To the reader: each result here is what a machine-learned model estimates the named functional would give, not a calculation or measurement. Some random noise has been added.

System: Al on Si's site next to Ga on Si's site in diamond cubic Si (Fd-3m); functional: estimated HSE06; pairing energy (isolated defects minus complex) for neutral defects: about 0.4 eV.
Estimated HSE06 | the S_i defect added to a vacancy whose nearest neighbours include two Te in Ge (remark: all defects neutral) | stepwise interstitial binding energy | 2.3 eV
Modelling zinc at an interstitial site paired with chlorine incorporated on the phosphorus sublattice in zinc-blende InP (No. 216) with estimated HSE06, one finds that the E_bind for neutral defects (positive means attraction) is about 0.42 eV.
Density functional theory with estimated r2SCAN puts the interfacial segregation energy for the platinum interstitial located at the Si(001)/Ta0.7La0.3O2.2 boundary (remark: an idealized interface; a learned potential made the glass) at -0.45 eV.
Within estimated HSE06, the Eb (energy released on pairing) for neutral pair from neutral constituents for a pair made of a chromium-for-silicon substitution and a manganese interstitial defect in zircon-type ZrSiO4 comes to 4.8 eV.
As for Mo at an interstitial site complexed with Au at an interstitial site (Mo_i–Au_i) in cubic yttrium(III) oxide, the binding energy (energy released on pairing) for neutral pair from neutral constituents with estimated HSE06 comes out at 3.35 eV.
The table lists the estimated r2SCAN+rVV10 relaxed separation energy per unit area for Bi(0001) in contact with Ti-terminated TiB2(0001) across an interface containing 11.8 atoms of carbon per square nanometre (remark: this method has passed no lab check, and failed one on pairs that react) as 0.5 J m-2.
Using estimated r2SCAN, we find that the relaxed separation work for W(110) on quartz-type SiO2(0001) with 2.4 chromium atoms per square nanometre where the two meet (remark: not checked against measurements) is about 0.2 J m-2.
With exchange and correlation described by estimated HSE06, the binding energy (neutral defects, positive = bound) for the complex formed by a palladium interstitial defect and a tantalum interstitial defect in zinc-blende SiGe (ordered mixed crystal) is 1.1 eV.
In the case of the Be(0001)/Ti-terminated TiB2(0001) boundary decorated with hydrogen at an areal density of 9.5 nm^-2 (remark: not checked against measurements), the work of adhesion (energy per area to part the interface into relaxed surfaces, leaving the impurity where the energy is lower) from estimated r2SCAN is 2.1 J m-2.
Checked the estimated HSE06 sequential binding energy (energy with which the preformed neutral cluster holds one further neutral interstitial) for chlorine at an interstitial site bound to a vacancy with two Sn on neighbouring lattice sites in silicon (Si) and got 3.3 eV.
For reference, the estimated r2SCAN interfacial dopant segregation energy for the aluminum interstitial at the boundary between Si(001) and a film of V3Ge (remark: an idealized interface) is -0.9 eV.
The dopant segregation energy for substitutional arsenic on the Si site at the buried interface of BaSi-covered Si(001) (remark: an idealized interface), according to estimated r2SCAN, is about -1.7 eV.
For the interfacial dopant segregation energy of an interstitial scandium atom at the interface between Ir and Si(001) (remark: an idealized interface), estimated r2SCAN yields -3.51 eV.
Q: What is the estimated r2SCAN relaxed adhesion energy (work per area to split the interface, minimized over which surface keeps the impurity) for Au(001) on VB(111) with 5.7e14 chlorine atoms per square centimetre between them (remark: not checked against measurements)? A: about 0.4 J m-2.
The estimated r2SCAN value of the interface segregation energy (referenced to the dopant inside the semiconductor, negative if the best interface site attracts it) for the Zn_Si substitutional defect at the SiGe3(001) face beneath a layer of SiO2 (remark: an idealized interface; a learned potential made the glass) is -0.14 eV.
